# Output of a DFT surrogate for possibly hypothetical materials (not simulated directly)

compound, symmetry, case, theory, remark, result
LaFeN2, P3121, "(01-12) surface, from the bulk band edges", ML-HSE06 hybrid DFT, -, VBM depth below vacuum 4.73 eV
DyCu2Al, P63/mmc, -, ML-r2SCAN meta-GGA, -, formation energy from the elements -0.39 eV atom⁻¹
iridium(001) on beryllium oxide (11−20), -, -, ML-r2SCAN+rVV10, this method failed a lab check, ideal work of separation 1.07 J m⁻²
AcH16C22NO14, P-1, -, ML-r2SCAN+rVV10, -, formation energy from the elements -0.64 eV atom⁻¹
Ba3CeVS6, R-3c, S vacancy, ML-DD-RSH-CAM, further charges may be stable, (+1/0) level relative to the valence band maximum 2.01 eV
Zr4AuC2, Cmcm, -, ML-r2SCAN meta-GGA, -, B_0 168 GPa
amorphous Nb86Ge10Al4 oxide, -, -, ML-r2SCAN+rVV10, a learned potential made the glass, modulus of elasticity 64 GPa
Tc in Cu at 700 K, -, -, ML-r2SCAN meta-GGA, -, ΔG_seg at grain boundaries -0.30 eV
Fe5Si2Hg(101) slab, I4/mcm, -, ML-r2SCAN meta-GGA, -, WF 4.39 eV
MnFe2Co3, P-6m2, -, ML-r2SCAN meta-GGA, -, plasma frequency ω_p 5.37 eV
Ba2NiRhP2, Cmc21, -, ML-r2SCAN meta-GGA, -, estimated bandgap energy 0.00 eV
"La–Si–Al–O glass (20.6 at.% La, 9.5 at.% Si, 8 at.% Al and 61.9 at.% O)", -, -, ML-r2SCAN meta-GGA, a learned potential made the glass, formation energy E_f -3.44 eV atom⁻¹
Ba16O15Te, Im-3m, -, ML-r2SCAN meta-GGA, -, high-frequency dielectric constant ε_∞ (r2SCAN) 4.15
Dy5MgSnSe5, I-4, -, ML-HSE06 hybrid DFT, 4f levels left out, estimated bandgap energy 0.00 eV
two-layer Cu2S, -, -, ML-r2SCAN+rVV10, this method failed a lab check, W_sep 0.403 J m⁻²
K2Ba12Cd3Te6Se10, C2/c, -, ML-HSEsol, -, static relative permittivity 12.0